Surrogate-model predictions

Calculations on a cuprite Cu2O(111)/cubic SrSe(100) stack with ML-predicted r²SCAN+rVV10 yield a work of separation of 1.11 J/m2.
With ML-predicted r²SCAN+rVV10, we obtain for a bcc W(110)/cubic NaCl(110) stack (remark: this method failed a lab check: work of separation) a work of separation of 0.58 J/m2.
Calculations on a hexagonal Mg(0001)/cubic Ca(110) stack with ML-predicted r²SCAN+rVV10 yield a work of separation of 1.08 J/m2.
Calculations on a trigonal IrGe4(10-11)/fcc Th(100) stack with ML-predicted r²SCAN+rVV10 yield a work of separation of 2.74 J/m2.
With ML-predicted r²SCAN+rVV10, we obtain for a fcc Pd(100)/defect chalcopyrite ZnAl2Se4(100) stack (remark: this method failed a lab check: work of separation) a work of separation of 1.86 J/m2.
With ML-predicted r²SCAN+rVV10, we obtain for a fcc Co(111)/cubic RuAl(110) stack a work of separation of 4.12 J/m2.
With ML-predicted r²SCAN+rVV10, we obtain for a hcp Er(0001)/cubic InSb(111)A stack (remark: this method failed a lab check: work of separation) a work of separation of 2.21 J/m2.
With ML-predicted r²SCAN+rVV10, we obtain for a hexagonal Pm(0001)/hexagonal Ta2AlC(0001) stack a work of separation of 3.42 J/m2.